Surrogate-model predictions

| Formula | Theory | Remark | Result |
|---|---|---|---|
| Na(110)/Ta2B(001) junction | ML-predicted r2SCAN+rVV10 | - | work per unit area to separate the interface into two free surfaces 1.4 J/m² |
| P41212 SiO2(001) on Fm-3m SrTe(100) | ML-predicted r2SCAN+rVV10 | - | work per unit area to separate the interface into two free surfaces 1.6 J/m² |
| NiSi2(110)/ThTe(110) junction | ML-predicted r2SCAN+rVV10 | - | work per unit area to separate the interface into two free surfaces 2.3 J/m² |
| Os(0001) on Na2O(110) (antifluorite structure) | ML-predicted r2SCAN+rVV10 | this method failed a lab check: a work of adhesion's change between two substrates | reversible work per unit area to separate the interface into two free surfaces 1.2 J/m² |
| AuSn(10-10)/AlInAs2(112) [zincblende (110)] junction | ML-predicted r2SCAN+rVV10 | this method failed a lab check: work of separation | work per unit area to separate the interface into two free surfaces 1.3 J/m² |
| R-3m PtCoO2(0001) on Fd-3m Bi2Ir2O7(110) | ML-predicted r2SCAN+rVV10 | - | work per unit area to separate the interface into two free surfaces 3.8 J/m² |
| R-3m Bi(01-15) on F-43m ZnSe(110) | ML-predicted r2SCAN+rVV10 | this method failed a lab check: work of separation | work per unit area to separate the interface into two free surfaces 0.3 J/m² |
| Pmc21 InGaN2(100) [wurtzite (11-20)] on I-42m Cu2ZnGeSe4(001) | ML-predicted r2SCAN+rVV10 | - | work per unit area to separate the interface into two free surfaces 1.4 J/m² |
| P63/mmc Mg(10-11) on P63/mmc Zr2N2S(0001) | ML-predicted r2SCAN+rVV10 | this method failed a lab check: work of separation | work per unit area to separate the interface into two free surfaces 1.3 J/m² |
| YScO3(110)/Si2N2O(110) junction | ML-predicted r2SCAN+rVV10 | - | work per unit area to separate the interface into two free surfaces 2.6 J/m² |
| P6/mmm ZrB2(0001) on Im-3m Fe(100) | ML-predicted r2SCAN+rVV10 | - | work per unit area to separate the interface into two free surfaces 5 J/m² |
| P-3m1 HfTe2(0001) on P4/nmm LaSF(001) | ML-predicted r2SCAN+rVV10 | this method failed a lab check: work of separation | work per unit area to separate the interface into two free surfaces 0.3 J/m² |
| tetragonal BaTiO3(210)/RbNdS2(10-14) junction | ML-predicted r2SCAN+rVV10 | - | work per unit area to separate the interface into two free surfaces 1.4 J/m² |
| AlB2-type YSi2(10-11)/TaB(010) junction | ML-predicted r2SCAN+rVV10 | - | work per unit area to separate the interface into two free surfaces 3.7 J/m² |
| P41212 SiO2(100) on I-42d AgInSe2(110) | ML-predicted r2SCAN+rVV10 | - | work per unit area to separate the interface into two free surfaces 1.4 J/m² |
| AuZn(110)/Pd5B2(201) junction | ML-predicted r2SCAN+rVV10 | - | work per unit area to separate the interface into two free surfaces 2.8 J/m² |
| HoTe(100)/Ir2P(100) junction | ML-predicted r2SCAN+rVV10 | - | work per unit area to separate the interface into two free surfaces 3 J/m² |
| SrSe(100)/AuI(001) junction | ML-predicted r2SCAN+rVV10 | - | work per unit area to separate the interface into two free surfaces 0.3 J/m² |
| TiRu(100)/Nb3Si2(111) junction | ML-predicted r2SCAN+rVV10 | - | work per unit area to separate the interface into two free surfaces 4.6 J/m² |
| TmTl(111)/CdTe(111)B junction | ML-predicted r2SCAN+rVV10 | this method failed a lab check: work of separation | work per unit area to separate the interface into two free surfaces 1.6 J/m² |
| NiSi(001)/Pd2B(101) junction | ML-predicted r2SCAN+rVV10 | - | work per unit area to separate the interface into two free surfaces 3 J/m² |
| NbRu(110)/TaGe2(0001) junction | ML-predicted r2SCAN+rVV10 | - | work per unit area to separate the interface into two free surfaces 4.1 J/m² |
| LaCu2(10-11)/ScB2(0001) junction | ML-predicted r2SCAN+rVV10 | - | work per unit area to separate the interface into two free surfaces 4.4 J/m² |
| RbHoSe2(10-14)/SnSe(100) [Pnma] junction | ML-predicted r2SCAN+rVV10 | - | work per unit area to separate the interface into two free surfaces 0.5 J/m² |
| Ni3C(01-12)/Ca(110) junction | ML-predicted r2SCAN+rVV10 | - | work per unit area to separate the interface into two free surfaces 2.9 J/m² |
| FeAl6(001)/Cr3Si(111) junction | ML-predicted r2SCAN+rVV10 | - | work per unit area to separate the interface into two free surfaces 4.1 J/m² |
| Ga(100)/ZnCl2(100) junction | ML-predicted r2SCAN+rVV10 | this method failed a lab check: work of separation | work per unit area to separate the interface into two free surfaces 0.6 J/m² |
| R-3m PtTe(0001) on Cmcm CrB(010) | ML-predicted r2SCAN+rVV10 | - | work per unit area to separate the interface into two free surfaces 2.2 J/m² |
| TiW(100) [bcc (100)]/HfB2(10-11) junction | ML-predicted r2SCAN+rVV10 | - | work per unit area to separate the interface into two free surfaces 4.1 J/m² |
| WSi2(001)/Pd13Te3(100) junction | ML-predicted r2SCAN+rVV10 | - | work per unit area to separate the interface into two free surfaces 3.9 J/m² |
| Pt2Si3(0001)/CaIn2P2(0001) junction | ML-predicted r2SCAN+rVV10 | this method failed a lab check: work of separation | work per unit area to separate the interface into two free surfaces 2.2 J/m² |
| Mo(110) deposited on Li-ended γ-LiAlO2-type LiAlO2(101) | ML-predicted r2SCAN+rVV10 | this method failed a lab check: a work of adhesion's change between two substrates | reversible work per unit area to separate the interface into two free surfaces 0.9 J/m² |